Machine-learning estimates, not calculations

HfZrO4 [Pc], missing Zr atom paired with a Li_i interstitial, an ordered alloy
functional: ML-predicted HSE06
remark: shallow levels aren't counted
transition level above valence band (0/-1): 1.46 eV

α-quartz SiO2, interstitial Cu next to interstitial F
functional: estimated HSE06
remark: shallow levels aren't counted
transition level above valence band (0/-2): 6.74 eV

HfO2 [Pca21], S on the O sublattice and a single Cd atom replacing Hf on neighbouring sites
functional: ML-estimated HSE06
remark: shallow levels aren't counted
location of ε(+4/+2) above the valence band edge: 1.51 eV

corundum (Al2O3), Fe-on-Al substitution with the N-on-O substitution as its nearest neighbour
functional: ML-predicted HSE06
remark: shallow levels aren't counted
-1/-2 level relative to the VBM: 5.24 eV

4H-SiC [P63mc], Sb at a site normally held by C paired with one Bi atom in place of a host C atom at nearest-neighbour distance
functional: ML-estimated HSE06
remark: shallow levels aren't counted
thermodynamic +2/0 level above the valence band: 2.19 eV

wurtzite AlN [P63mc], indium substituting for aluminum next to an extra, interstitial potassium atom
functional: surrogate HSE06
remark: shallow levels aren't counted
E(+1/-1) − E_VBM: 5.13 eV

monoclinic ZrO2 [P21/c], complex of barium in place of one zirconium atom and lanthanum in place of one zirconium atom
functional: ML-predicted HSE06
remark: shallow levels aren't counted
transition level above valence band (-1/-3): 1.87 eV

rhombohedral LaAlO3, Ca in place of one Al atom next to a Mo atom occupying a La site
functional: ML-predicted HSE06
remark: shallow levels aren't counted
position of the +4/+3 level above the VBM: 0.01 eV